Q: What does ML-r2SCAN+rVV10 give for orthorhombic Ba1 Bi2 H1 O7 Pb1 Th4 [Pbam, #55]?
A: The estimated band gap is 0.05 eV.

Q: What does ML-r2SCAN+rVV10 give for tetragonal Rb2HgO2 (001) with an orthorhombic hafnium disilicide (010) overlayer (remark: this method failed a lab check)?
A: The work of separation is 1.14 J/m².

Task: estimate the ML-r2SCAN+rVV10 result for amorphous Sn34Si44Se22 (remark: a learned potential made the glass).
Answer: Young's modulus 56 GPa

Q: What does ML-r2SCAN give for orthorhombic Al4 La1 P5 [Cmc21, #36]?
A: The shear modulus is 40.5 GPa.

Task: estimate the ML model of a dielectric-dependent hybrid + SOC result for the junction between LaAl0.75Y0.25O3 and lanthanum scandate, strained to BaTiO3 (001) (remark: this method failed a lab check).
Answer: hole barrier from the first layer into the second 0.00 eV

Task: estimate the ML-r2SCAN result for amorphous SiO2-P2O5-MgO (25.5 mol% MgO and 21.2 mol% P2O5, balance SiO2) (remark: a learned potential made the glass).
Answer: static dielectric constant 4.79

Task: estimate the ML-r2SCAN with HSE06's shift result for amorphous HfO2-SiO2-K2O (30.6 mol% SiO2 and 2 mol% K2O, balance HfO2) (remark: a learned potential made the glass; this method failed a lab check).
Answer: estimated Tauc gap 5.76 eV

Task: estimate the ML-r2SCAN result for Tl on c-BN(110).
Answer: interface energy 3.49 J/m²